Predictions of a model fitted to DFT for possibly hypothetical materials:

With an ML model of the study of adsorption in HSE06+D4 (starting from r2SCAN+rVV10's structures), we obtain for the (112̄1) surface of Pt₃Al₄TiHf₃Sr [P3̄m1, No. 164] an energy of adsorption of sulfur from D4-corrected HSE06 of -3.35 eV.
With ML-RPBE, we obtain for the (110) surface of HfZnCs₂S₄ [C2/c, No. 15] a CO adsorption energy (RPBE) of -0.13 eV.
Calculations on the (210) surface of NiMg₂Y₂ [I4/mmm, No. 139] with ML-r2SCAN yield a r2SCAN-calculated carbon adsorption energy ΔE_C of 1.76 eV.
Calculations on the (010) surface of NdK₂P₅O₁₅ [Cc, No. 9] with an ML model of the study of adsorption in HSE06+D4 (starting from r2SCAN's structures) yield an energy of adsorption of hydrogen from D4-corrected HSE06 of 0.74 eV.
Calculations on the (105) surface of Ti₅Pt₂N₄ [I4/mmm, No. 139] with ML-r2SCAN yield a r2SCAN-calculated fluorine adsorption energy ΔE_F of -2.06 eV.
With ML-RPBE, we obtain for the (101̄0) surface of RuNi₃Sc₂ [P6₃/mmc, No. 194] an energy of hydrogen adsorption with the revised Perdew–Burke–Ernzerhof (RPBE) functional of -0.77 eV.
With ML-RPBE, we obtain for the (011) surface of Ti6Si5 [Ibam] an energy of nitrogen adsorption with the revised Perdew–Burke–Ernzerhof (RPBE) functional of -1.88 eV.
With ML-BEEF-vdW, on RPBE's structures, we obtain for the (100) surface of Hf2O2F3 [C2/c] a BEEF-vdW hydrogen adsorption energy E_ads of -0.08 eV.